# Learned estimates of DFT results for materials that may not exist (not first-principles results)

hexagonal SrAgSb(10-11) surface in P6_3/mmc, No. 194, from the bulk band edges | ML-r2SCAN+rVV10 | ionization potential: 2.44 eV
a-Al2O3–Ni3Zr interface, with 7 interfacial O atoms per nm² | ML-DFT-r2SCAN (remark: a learned potential made the glass) | ideal work of separation with unrelaxed surfaces: 2.86 J/m2
triclinic CeTlW9S23 in P-1, No. 2 | ML-r2SCAN+rVV10 | valence-band hole effective mass: 4.0 m_e
CsGa6Zr7O21 in C2/m | ML-DFT-PBEsol | B_0: 71 GPa
VS2/1L-Bi2Se3 junction | ML-r2SCAN+rVV10 with HSE06 band edges (remark: this method failed a lab check) | E_c − E_F at the interface: 0.09 eV
monoclinic SrLaZrTaO4N2 in P2_1, No. 4 | ML-DFT-HSE06 | clamped-ion dielectric permittivity ε(∞): 5.53
amorphous Ta18.2Ti9.4Hf2.7O69.7 | ML-r2SCAN+rVV10 (remark: a learned potential made the glass) | Young's modulus: 101 GPa
P6_3/mmc Cd(10-10)/Fm-3m PbF2(110) | ML-r2SCAN+rVV10 with HSE06 band edges (remark: this method failed a lab check) | E_c − E_F at the interface: 1.66 eV
Pd(100)/1L-SnSe junction | ML-r2SCAN+rVV10 with HSE06 band edges (remark: this method failed a lab check) | E_c − E_F at the interface: 0.62 eV
orthorhombic CaSO4 in Cmcm, No. 63, N substitutional on O (N_O) | ML-r2SCAN with HSE06 band edges (remark: further charges may be stable) | E(0/−) - E_VBM: 3.12 eV
Fm-3m Li2Te(111)/Fm-3m CaF2(110) heterostructure | ML-r2SCAN+rVV10 with HSE06 band edges | valence band lineup (film measured from the substrate): 5.31 eV
orthorhombic SrCaSn2O6 in Pmc2_1, No. 26 | ML-DFT-PBEsol | modulus of rigidity: 83 GPa